Surrogate-model predictions

I4/mmm MoSi2(001) on Pm-3n V3Sb(100) | ML-r2SCAN+rVV10 | work of separation 3.75 J/m²
YSi2(001) (I41/amd) on a NbP(001) (I41md) substrate | ML-r2SCAN+rVV10 | work of separation 3.61 J/m²
interface between Pd(001) and In2O3(11−20) (corundum structure) | ML-r2SCAN+rVV10 (remark: this method failed a lab check: a work of adhesion's change between two substrates) | work of separation 1.65 J/m²
BaAg5(10-10) (P6/mmm) on a Ba3W2O9(11-20) (R-3c) substrate | ML-r2SCAN+rVV10 (remark: this method failed a lab check: work of separation) | work of separation 1.23 J/m²
ZrRh3(110) (Pm-3m) on a BaSrTi2O6(100) (I4mm) [perovskite (110)] substrate | ML-r2SCAN+rVV10 (remark: this method failed a lab check: work of separation) | work of separation 1.96 J/m²
P4/mmm NbIr(101) on P6/mmm SrAg5(0001) | ML-r2SCAN+rVV10 | work of separation 2.79 J/m²
Nb2B3(010) (Cmcm) on an As2Te3(001) (C2/m) substrate | ML-r2SCAN+rVV10 (remark: this method failed a lab check: work of separation) | work of separation 2.91 J/m²
ZrSi2(021) (Cmcm) on a TiSi(210) (Pnma) substrate | ML-r2SCAN+rVV10 | work of separation 2.55 J/m²